Estimates, from a fitted model

ML-estimated melting point T_m [K]
Tl3CeF6 | 957
Rb2PrBr5 | 913
Cu5Pb2S7 | 960
CsSrH3 | 979
Cs4Zr2IrCl15 | 908
CsPt | 1019
Sn8P3 | 646
TiIn9Co2Pt21 | 1517
NaFe3H4F14 | 632
K0.6Cs0.4Cl | 937
Hf5Ga4 | 1858
Nb8Mg | 2040
Zr26Rh8In9 | 1662
MnPdSi | 1324
Zn2Si (Fm-3m) | 982
CoNi0.5Os0.5Si | 1481
ytterbium disilicide (YbSi2) | 1574
Ni0.9207V0.0093S | 1367
Li14Ge4O15 | 1466
Ta3Rh5 | 2075
Cd0.8Be0.2Te | 1226
Bi2TiS5 | 1123
TlBrO3 | 598
Y4Al2S9 | 1579